Task: estimate the ML-DFT (r2SCAN) result for NaInSe₂ (P6₃mc).
Answer: ε(0) 15.8

Q: What does ML-r2SCAN+U give for Sr₃Mn₂RuO₉ (R3m)?
A: The bulk modulus is 149 GPa.

Q: What does an ML model of a dielectric-dependent hybrid + SOC give for the Sr₀.₅Pb₀.₅HfO₃/SrZr₀.₅Hf₀.₅O₃ heterojunction, (001) orientation, at the in-plane lattice constant of PbSnO₃ (remark: this method failed a lab check)?
A: The band offset CBM(SrZr₀.₅Hf₀.₅O₃) − CBM(Sr₀.₅Pb₀.₅HfO₃) is 0.68 eV.

Task: estimate the ML-r2SCAN+rVV10 result for amorphous boron titanium lithium calcium oxide (B₀.₅₂Ti₀.₂Li₀.₁₇Ca₀.₁₁O₁.₃₇₅) (remark: a learned potential made the glass).
Answer: Young's modulus 64 GPa

Task: estimate the ML-r2SCAN+U result for CaNi(CO₃)₂ (R-3m).
Answer: enthalpy of formation -1.96 eV atom⁻¹

Task: estimate the ML-DFT (r2SCAN) result for Mg₂Cu₉Sn (P4/mmm).
Answer: Drude plasma energy ħΩ_p 7.03 eV

Q: What does ML-r2SCAN+rVV10 give for CsNaHgTe2 (I-4m2) (remark: without LO-TO splitting)?
A: The maximum zone-center phonon frequency (no LO-TO splitting) is 183 cm-1.

Task: estimate the ML-DFT (r2SCAN) result for Y₁₀Sc₃Sb₄AsC₂ (P31m).
Answer: estimated band gap Eg 0.00 eV